At the ML-r²SCAN level, AgMgGa4 [P4/mmm] shows an energy of formation of 0.00 eV/atom.
At the ML-r²SCAN level, the Ba–Sr antisite pair in Ba$_{2}$SrIrO$_{6}$ (barium strontium iridium oxide) [C2/m, monoclinic] (charge: 0) shows an energy to exchange two nearby atoms of 1.49 eV.
At the ML-r2SCAN with HSE06 band edges level, O on As's site in SrZnAsF [P4/nmm] (remark: further charges may be stable) shows a transition level above valence band (0/-1) of 1.08 eV.
At the ML-r2SCAN+rVV10 level, amorphous Si69Mn31 oxide (remark: a learned potential made the glass) shows a Young's modulus of 59 GPa.